Rough figures, taken from calculations and perturbed at random.

The approximate r2SCAN number for the energy of the lowest-lying structure found with net charge +1 and pair distance 3.73 Å, referenced to the closest pair of the Mg-F pair (Mg_Ga–F_N) in wurtzite gallium nitride is 0.68 eV.
Going by approximate r2SCAN, the barrier to long-range migration in three dimensions for Zn interstitial migration in germanium (Fd-3m, #227, diamond-cubic, +2 charge state) should be 0.2 eV.
Our approximate PBE0 estimate of the binding energy Eb for V_Mg^2- + V_O^2+ → (V_Mg-V_O)^0 (positive means attraction) for the vacancy-vacancy pair (V_O–V_Mg) in magnesium oxide (Fm-3m, #225) is about 2.3 eV.
Entry for Na on Sr's site next to Na on Sr's site in tetragonal SrTiO3 (I4/mcm) (remark: sensitive to the host's soft mode; the perfect host can distort, which the reference lacks; the host may rearrange around Na_Sr–Na_Sr(0)): approximate HSE06 metastable Ec − ε(0/-) = 2.31 eV.
This section concerns the W-S pair (W_Hf–S_O) in monoclinic hafnia (remark: some electrons of S_O–W_Hf(-4) may be the host's own; some electrons of W_Hf(-3) may be the host's own; a level of S_O–W_Hf may be missing), whose binding energy Eb for S_O^- + W_Hf^3- → (S_O-W_Hf)^4- (positive means attraction) in approximate HSE06 is 1.36 eV.
With approximate HSE06, the metastable Ec − ε(2+/+) for the P-As pair (P_C–As_C) in diamond (carbon) is 2.7 eV.
In approximate r2SCAN, the binding energy Eb for V_O^2- + H_i^- → (V_O-H_i)^3- (positive means attraction) associated with a vacancy of O next to interstitial H in ZrSiO4 (I41/amd) is about 0.84 eV.
What does approximate r2SCAN+rVV10 give for the unrelaxed work of separation W_sep of monolayer WS2 contacted by Rh (110)? about 2.05 J/m2.
For the Zn impurity in Pt at T = 650 K, the approximate r2SCAN ΔG_seg (bulk → GB) is 0.2 eV.
Result for C substituting for Ge or Si at the Si0.75Ge0.25/Si(110) heterointerface (1.19 x 10^14 cm^-2) (remark: the alloy is an ordered stand-in), approximate HSE06 level, interfacial segregation energy relative to bulk Si0.75Ge0.25: about -0.04 eV.
Q: What is the approximate r2SCAN ε(0/-) − Ev for the Mg-Al pair (Mg_Sc–Al_Sc) in bixbyite scandia? A: about 0.32 eV.
The value we adopt for the approximate r2SCAN grain boundary segregation energy for the lowest-energy site of the Cu impurity in W at T = 450 K is -1.72 eV.
